Surrogate-model predictions

With estimated HSE06, we obtain for K on Zr's site next to Li on Zr's site in monoclinic ZrO2 (P21/c) a binding energy of the complex (isolated defects minus complex) for E_F at the CBM of -1.02 eV. Calculations on interstitial Pd (Pdᵢ) diffusion in yttrium oxide (Y₂O₃) (#206) (bixbyite, singly positive) with ML-HSE06 yield a migration barrier of 0.87 eV. Calculations on a defect pair of As replacing O and Ge replacing Si (As_{O}–Ge_{Si}) in α-quartz silica with surrogate HSE06 yield a binding energy of the complex (isolated defects minus complex) for neutral defects of 0.73 eV. With ML-HSE06, we obtain for a defect pair of interstitial Cu and interstitial H (Cuᵢ–Hᵢ) in 4H-silicon carbide (#186) a binding energy of the complex (isolated defects minus complex) for neutral defects of 2.71 eV. With ML-predicted HSE06, we obtain for a defect pair of Ga replacing Al and interstitial Mn (Ga_{Al}–Mnᵢ) in α-alumina (remark: shallow levels aren't counted) a trap level E_t − E_v (-/2-) of 7.56 eV. With estimated HSE06, we obtain for a defect pair of P replacing Zn and Ti replacing Zn (P_{Zn}–Ti_{Zn}) in IGZO (InGaZnO₄) (#10) (an ordered alloy) a binding energy of the complex (isolated defects minus complex) for neutral defects of -0.22 eV. Calculations on C migration by the interstitial mechanism in Sc2O3 (Ia-3) (bixbyite, charge 0) with ML-estimated HSE06 yield a migration barrier of 2.09 eV. With surrogate HSE06, we obtain for a gallium divacancy (V_{Ga}–V_{Ga}) in gallium nitride (GaN) (remark: shallow levels aren't counted) a trap level E_t − E_v (+/0) of 0.5 eV.